Within ML-r2SCAN+rVV10, the monoclinic CuMgO₂ (102) surface (C2/m) is found to have an E_vac − E_VBM of 4.80 eV. Within ML-HSE06, S on As's site in In7AlAs8 (F-43m) (remark: further charges may be stable) is found to have a charge-state transition level (+/0) referenced to the VBM of 0.68 eV. YV2O4 (R3m) was studied in ML-r2SCAN+U, where its electron effective mass m* equals 5.8 m₀. Within ML-r2SCAN+rVV10, monoclinic TlIrOCl₄ (C2/m) is found to have a predicted energy band gap of 0.00 eV. Within ML-r2SCAN, hexagonal Sr₂Ag₂AsP (P6̄m2) (temp. 300 K) is found to have a lattice thermal conductivity κl in the absence of isotopic disorder of 2.41 W/mK. tetragonal Er₁₅Ti₃Nb₂Ni₉C₈ (P4mm) was studied in ML-r2SCAN, where its enthalpy of formation equals -0.50 eV per atom. the NbCoTe₄ bilayer was studied in ML-r2SCAN+rVV10 (remark: this method failed a lab check), where its work of separation equals 0.365 J/m^2. the tetragonal Ti₄Nb₅ (001) surface (I4/mmm) was studied in ML-r2SCAN, where its surface energy equals 1.97 J/m^2. The point defect S_Mg in tetragonal ordered Mg₀.₆Cd₀.₄S (I4̄m2) (growth conditions most conducive to defect formation) was studied in ML-r2SCAN with HSE06 band edges (remark: further charges may be stable), where its formation energy with the Fermi level at midgap equals 2.13 eV. Within ML-r2SCAN with HSE06's shift, amorphous Si44Sr42Ca14 oxide (remark: a learned potential made the glass; this method failed a lab check) is found to have a predicted Tauc optical gap of 5.81 eV. Within ML-HSE06, trigonal Mn₅Te₈ (P3̄m1) is found to have a predicted energy band gap of 0.00 eV. NiAl(110) on LaGaO3(120) (orthorhombic perovskite structure) was studied in ML-r2SCAN+rVV10 (remark: this method failed a lab check), where its work of separation equals 1.34 J/m^2. cubic BaSe(100) on top of tetragonal MgF₂(100) was studied in ML-r2SCAN+rVV10 with HSE06 band edges, where its VBM of BaSe relative to MgF₂ equals 5.63 eV. the hexagonal Zn₃RuO₅ (0001) surface (P6₃/mmc) was studied in ML-r2SCAN+rVV10, where its electron work function equals 5.12 eV. Cu(001) on SrMoO4(001) (scheelite structure) was studied in ML-r2SCAN+rVV10 with HSE06 band edges, where its Schottky barrier to the conduction band equals 0.80 eV. Within ML-r2SCAN, non-crystalline Si₅₁Co₁₄B₂₆Al₉ (remark: a learned potential made the glass) is found to have a formation energy per atom of 0.11 eV per atom. a HfN(100) contact to monolayer PtTe₂ was studied in ML-r2SCAN+rVV10, where its unrelaxed work of separation W_sep equals 1.59 J/m^2. Within ML-r2SCAN with HSE06 band edges, N vacancy in BeGeN2 (Pna21) (remark: further charges may be stable) is found to have a charge-state transition level (+/0) referenced to the VBM of 3.21 eV. Within ML-r2SCAN, HfCo2NiC (P4/mmm) is found to have a plasma frequency of 2.49 eV. Within ML-r2SCAN, the orthorhombic FeAs₄Se₂S₄ (010) surface (Pnnm) (from the bulk band edges) is found to have an E_vac − E_VBM of 5.11 eV. the orthorhombic Fr₂Se (001) surface (Pnma) was studied in ML-r2SCAN+rVV10, where its E_vac − E_VBM equals 2.66 eV. Within ML-HSE06 with spin–orbit coupling, In0.3125Ga0.6875As0.1875Sb0.8125/Al0.3125Ga0.6875Sb on GaP(001) (remark: this method failed a lab check) is found to have a VBM of In₀.₃₁₂₅Ga₀.₆₈₇₅As₀.₁₈₇₅Sb₀.₈₁₂₅ relative to Al₀.₃₁₂₅Ga₀.₆₈₇₅Sb of 0.12 eV. Within ML-r2SCAN with HSE06's shift, non-crystalline Ge₂₉Te₆₂Se₉ (remark: a learned potential made the glass; this method failed a lab check) is found to have a predicted Tauc optical gap of 0.61 eV. a PdBi₂ contact to monolayer InSe was studied in ML-r2SCAN+rVV10 with HSE06 band edges (remark: this method failed a lab check), where its Schottky barrier to the conduction band equals 0.08 eV.